Properties predicted by machine learning for real and hypothetical materials (not simulated directly)

ML-r²SCAN+rVV10 run on non-crystalline Hf–Zr–Ti–Al–O (20.1 at.% Hf, 8 at.% Zr, 4.4 at.% Ti, 1 at.% Al and 66.5 at.% O) (remark: a learned potential made the glass) finished: modulus of elasticity in tension = 144 GPa
ML-r²SCAN+rVV10 run on amorphous In44B31Sn25 oxide (remark: a learned potential made the glass) finished: modulus of elasticity in tension = 100 GPa
ML-r²SCAN+rVV10 run on non-crystalline Hf–Nb–Sr–O (18.9 at.% Hf, 8.2 at.% Nb, 7.2 at.% Sr and 65.6 at.% O) (remark: a learned potential made the glass) finished: modulus of elasticity in tension = 102 GPa
ML-r²SCAN run on a-TiNbY (atomic ratio Ti:Nb:Y = 39:38:23) (remark: a learned potential made the glass; the modulus is about 15% above a fully relaxed glass's) finished: modulus of elasticity in tension = 63 GPa
ML-r²SCAN+rVV10 run on amorphous Hf80Si13Ca7 oxide (remark: a learned potential made the glass) finished: modulus of elasticity in tension = 132 GPa
ML-r²SCAN+rVV10 run on non-crystalline Al–Bi–Si–O (24.3 at.% Al, 7.3 at.% Bi, 6.9 at.% Si and 61.4 at.% O) (remark: a learned potential made the glass) finished: modulus of elasticity in tension = 103 GPa
ML-r²SCAN+rVV10 run on non-crystalline GeTeSe (atomic ratio Ge:Te:Se = 29:40:31) (remark: a learned potential made the glass) finished: modulus of elasticity in tension = 18 GPa
ML-r²SCAN+rVV10 run on non-crystalline IrBH (atomic ratio Ir:B:H = 19:51:30, 2.088 g/cc) (remark: a learned potential made the glass) finished: modulus of elasticity in tension = 177 GPa
ML-r²SCAN+rVV10 run on amorphous Sb26Si21S11As42 (remark: a learned potential made the glass) finished: modulus of elasticity in tension = 35 GPa
ML-r²SCAN+rVV10 run on non-crystalline Si–Ti–Sc–O–N (17.8 at.% Si, 13.8 at.% Ti, 4.7 at.% Sc, 50.3 at.% O and 13.4 at.% N) (remark: a learned potential made the glass) finished: modulus of elasticity in tension = 113 GPa
ML-r²SCAN+rVV10 run on non-crystalline Y–Nb–O (23.7 at.% Y, 11.7 at.% Nb and 64.7 at.% O) (remark: a learned potential made the glass) finished: modulus of elasticity in tension = 107 GPa
ML-r²SCAN+rVV10 run on non-crystalline SiN:H (40 at.% Si, 17 at.% N and 43 at.% H, 2.627 g/cc) (remark: a learned potential made the glass) finished: modulus of elasticity in tension = 152 GPa